Learned estimates of DFT results for possibly hypothetical materials.

Within ML-DFT (r2SCAN), Hf4CuPt3 (I4/mmm) is found to have a resistivity times mean free path of 12.7 ×10⁻¹⁶ Ω m².

MgSi<sub>2</sub> (#139) was studied in ML-DFT (r2SCAN), where its resistivity times mean free path equals 14.3 ×10⁻¹⁶ Ω m².

Au<sub>4</sub>In<sub>2</sub>Pd (#166) was studied in ML-DFT (r2SCAN), where its resistivity times mean free path equals 11.3 ×10⁻¹⁶ Ω m².

Y4Ta2Zn5InN5 (P4/mmm) was studied in ML-DFT (r2SCAN), where its resistivity times mean free path equals 25.0 ×10⁻¹⁶ Ω m².

Within ML-r2SCAN+U, AgPtTaO6 (P42nm) is found to have a resistivity times mean free path of 188 ×10⁻¹⁶ Ω m².

Within ML-DFT (r2SCAN), Ba<sub>3</sub>Cu<sub>4</sub>Ga<sub>2</sub> (#12) is found to have a resistivity times mean free path of 25.0 ×10⁻¹⁶ Ω m².

Within ML-DFT (r2SCAN), InPt<sub>2</sub>Sn<sub>2</sub> (#194) is found to have a resistivity times mean free path of 14.0 ×10⁻¹⁶ Ω m².

Within ML-DFT (r2SCAN), BeLi<sub>2</sub>Pt<sub>4</sub>Th (#2) is found to have a resistivity times mean free path of 18.9 ×10⁻¹⁶ Ω m².

Ga<sub>4</sub>RhZn (#140) was studied in ML-DFT (r2SCAN), where its resistivity times mean free path equals 12.9 ×10⁻¹⁶ Ω m².

Within ML-DFT (r2SCAN), AlGeZr<sub>4</sub> (#124) is found to have a resistivity times mean free path of 15.9 ×10⁻¹⁶ Ω m².

Within ML-DFT (r2SCAN), Ag<sub>4</sub>Ca<sub>10</sub>GaSi (#122) is found to have a resistivity times mean free path of 36.6 ×10⁻¹⁶ Ω m².

GaSb<sub>3</sub>Se<sub>8</sub>V (#160) was studied in ML-DFT (r2SCAN), where its resistivity times mean free path equals 479 ×10⁻¹⁶ Ω m².

Within ML-DFT (r2SCAN), BaRuTe<sub>2</sub> (#11) is found to have a resistivity times mean free path of 53.3 ×10⁻¹⁶ Ω m².

SeSi<sub>5</sub>Ta<sub>4</sub> (#12) was studied in ML-DFT (r2SCAN), where its resistivity times mean free path equals 22.7 ×10⁻¹⁶ Ω m².

Within ML-DFT (r2SCAN), Co<sub>9</sub>Ti<sub>2</sub>Y (#166) is found to have a resistivity times mean free path of 15.3 ×10⁻¹⁶ Ω m².

Within ML-DFT (r2SCAN), Ca<sub>6</sub>GePd<sub>5</sub> (#65) is found to have a resistivity times mean free path of 23.4 ×10⁻¹⁶ Ω m².